Output of a DFT surrogate for materials that may not exist

Calculations on Cu5PtGe (P4/mmm, No. 123) with ML-r2SCAN yield an Im ε_inter at ħω = 0.75 eV of 40.9.
With ML-r²SCAN+rVV10 shifted to the HSE06 gap, we obtain for KAu3SeS (P3m1, No. 156) a birefringence (λ = 589 nm) of 0.45.
With ML-r2SCAN, we obtain for La2Au3Ga2 (Cmcm, No. 63) a root-mean-square Fermi velocity of 3.81 ×10⁵ m/s.
With ML-r2SCAN, we obtain for MgZrPtCo (F-43m) a g(EF) of 0.316 per eV per atom.
Calculations on KAmS2 (R-3m, No. 166) with ML-r²SCAN+rVV10 yield an average interband ε₂ between 800 and 2500 nm of 1.7.
With ML-r2SCAN, we obtain for BaNiIrGa2 (I-4) a R at the reflectance dip of 41.3 %.
Calculations on BaIn25Ag6Sn9Pd (C2/m) with ML-r2SCAN yield a R at the reflectance dip of 73.2 %.
Calculations on vanadyl arsenate (P1, No. 1) with ML-DD-r²SCANH with spin-orbit coupling yield a difference between the lowest direct and fundamental band gaps (E_dir − Eg) in DD-r2SCANH of 0.056 eV.
With ML-r2SCAN, we obtain for Rb2MnNp2S6 (C2/m, No. 12) a magnetization M of 0.519 μ_B/atom.
With ML-HSE06, we obtain for C on P's site in Sr3(BO3)P (P63/mmc) (remark: further charges may be stable) a (−/0) charge transition level below the CBM of 1.06 eV.
With ML-r²SCAN + SOC, we obtain for ISeS (Cmcm, No. 63) a r²SCAN bandgap including SOC of 0.30 eV.
With ML-r2SCAN, we obtain for Sc4TiSe2S (P2/m, No. 10) an Im ε_inter at ħω = 0.5 eV of 40.0.
With ML-r2SCAN, we obtain for LaY2CdC (P4/mmm) a small-sphere absorption in water over the 400–700 nm range of 18.2 μm²/μm³.
Calculations on tantalum dioxyfluoride (C2/c, No. 15) with ML-r²SCAN shifted to the HSE06 gap yield a birefringence (λ = 589 nm) of 0.26.
With ML-r2SCAN, we obtain for Ni5Cu (P-62m, No. 189) a reflectivity for light of wavelength 633 nm of 69.4 %.
Calculations on Cmc21 Ca3Ti2O7(100) on Fm-3m CaF2(111) with ML-r²SCAN+rVV10 yield a shortest interfacial contact distance of 2.28 Å.
Calculations on a (10-11)-oriented Ca4PdO6 surface (R-3c, No. 167) (from the bulk band edges) with ML-HSE06 yield an EA of 1.69 eV.
With ML-r2SCAN, we obtain for ScY3Pd12 (P4/mmm) a small-sphere absorption in water over the 700–1350 nm range of 6.08 μm²/μm³.
With ML-r²SCAN+rVV10, we obtain for Na2CdGeSb4 (I-42m, No. 121) an electron effective mass for density of states calculations of 0.46 m_0.
Calculations on Zr2Lu2Ru (I4/mmm, No. 139) with ML-r2SCAN yield a N(EF) of 0.89 per eV per atom.
With ML-r2SCAN, we obtain for BaNiIrO6 (P312, No. 149) (calculated at 300 K) a 4ph percentage of the scattering rate of heat-carrying modes of 6.2.
Calculations on Cs2CoO2 (I4/mmm, No. 139) with ML-r²SCAN+rVV10 yield an energy gain of the FM state over the most stable alternative spin configuration of -9 meV per magnetic atom.
With ML-r2SCAN, we obtain for Y2Pt2Al (Immm, No. 71) a plasmonic FOM (−Re ε/Im ε) at 633 nm of 0.43.
With ML-r2SCAN, we obtain for La6C2NSe3 (C2/m, No. 12) a ρ of 6.35 g/cm^3.